ordered Zn0.25Mg0.75O in Pm-3n; ML-r2SCAN; second-order elastic constant C44 120.5 GPa